Machine-learning estimates, not calculations

Ag(111) on Nb-ended Nb2AlC(0001) (211 MAX structure) was studied in ML-predicted r2SCAN+rVV10 (remark: this method has passed no lab check, and failed one on pairs that react), where its interfacial work of separation equals 3.3 J/m^2.

W(110) in contact with O-terminated PtCoO2(01−11) (delafossite type) was studied in ML-predicted r2SCAN+rVV10 (remark: this method has passed no lab check, and failed one on pairs that react), where its interfacial work of separation equals 3.7 J/m^2.

Within ML-predicted r2SCAN+rVV10, P4/mmm BaNb4O6(001) on I41/amd LuVO4(110) (remark: this method failed a lab check: work of separation) is found to have an interfacial work of separation of 1.1 J/m^2.

a TmTl(110) [Pm-3m]/Bi2Ru2O7(110) [Fd-3m] stack was studied in ML-predicted r2SCAN+rVV10, where its interfacial work of separation equals 3.8 J/m^2.

Im-3m Nb(110) on Pmc21 InGaN2(110) [wurtzite (10-10)] was studied in ML-predicted r2SCAN+rVV10 (remark: this method failed a lab check: work of separation), where its interfacial work of separation equals 3.1 J/m^2.

a LiPb(01-12) [R-3m]/Ga4GeO8(001) [C2/m] stack was studied in ML-predicted r2SCAN+rVV10 (remark: this method failed a lab check: work of separation), where its interfacial work of separation equals 1.5 J/m^2.

a CoPt(001) [P4/mmm]/TbZn(111) [Pm-3m] stack was studied in ML-predicted r2SCAN+rVV10, where its interfacial work of separation equals 4.3 J/m^2.

a GaP(100) [F-43m]/CdCN2(01-12) [R-3m] stack was studied in ML-predicted r2SCAN+rVV10, where its interfacial work of separation equals 0.8 J/m^2.

a Zr2Se(100) [Pnnm]/LaAlO3(110) [Pm-3m] stack was studied in ML-predicted r2SCAN+rVV10 (remark: this method failed a lab check: work of separation), where its interfacial work of separation equals 1.2 J/m^2.

a Ta2B(101) [I4/mcm]/SiTe2(01-11) [P-3m1] stack was studied in ML-predicted r2SCAN+rVV10, where its interfacial work of separation equals 3.3 J/m^2.

Within ML-predicted r2SCAN+rVV10, a MgS(100) [Fm-3m]/NaAlF4(010) [Cmcm] stack is found to have an interfacial work of separation of 0.3 J/m^2.

Within ML-predicted r2SCAN+rVV10, a Mn5Ge3(10-10) [P63/mcm]/ZrGeO4(001) [I41/a] stack (remark: this method failed a lab check: work of separation) is found to have an interfacial work of separation of 1.1 J/m^2.

Fm-3m HoTe(100) on Cmcm VB(010) was studied in ML-predicted r2SCAN+rVV10, where its interfacial work of separation equals 2.6 J/m^2.

Within ML-predicted r2SCAN+rVV10, a SiO2(10-11) [P3221]/CsAu(110) [Pm-3m] stack is found to have an interfacial work of separation of 0.8 J/m^2.

Within ML-predicted r2SCAN+rVV10, Ni(001) in contact with MoC(10−10) (tungsten carbide type) (remark: this method has passed no lab check, and failed one on pairs that react) is found to have an interfacial work of separation of 4.9 J/m^2.

Within ML-predicted r2SCAN+rVV10, a TmMg(100) [Pm-3m]/ZrGe2(001) [Cmcm] stack is found to have an interfacial work of separation of 2.7 J/m^2.

a CoSi(100) [P213]/TaNi3(010) [Pmmn] stack was studied in ML-predicted r2SCAN+rVV10, where its interfacial work of separation equals 4.9 J/m^2.

Pm-3m CuAu3(111) on Cmc21 MoP2(010) was studied in ML-predicted r2SCAN+rVV10, where its interfacial work of separation equals 1.8 J/m^2.

Within ML-predicted r2SCAN+rVV10, a NiS(10-11) [R3m]/SrZrO3(100) [Pm-3m] stack (remark: this method failed a lab check: work of separation) is found to have an interfacial work of separation of 0.8 J/m^2.

a BeTe(110) [F-43m]/SnO2(100) [P42/mnm] stack was studied in ML-predicted r2SCAN+rVV10, where its interfacial work of separation equals 1 J/m^2.

a Sb2Te(0001) [P-3m1]/Pb(111) [Fm-3m] stack was studied in ML-predicted r2SCAN+rVV10, where its interfacial work of separation equals 0.5 J/m^2.

Within ML-predicted r2SCAN+rVV10, Pm-3m Sr3SnO(110) on P3121 BeF2(10-11) (remark: this method failed a lab check: work of separation) is found to have an interfacial work of separation of 0.9 J/m^2.

Within ML-predicted r2SCAN+rVV10, a HoTl(111) [Pm-3m]/Na2S(111) [Fm-3m] stack (remark: this method failed a lab check: work of separation) is found to have an interfacial work of separation of 0.7 J/m^2.

a RuSe2(100) [Pa-3]/RuP2(101) [Pnnm] stack was studied in ML-predicted r2SCAN+rVV10, where its interfacial work of separation equals 2.6 J/m^2.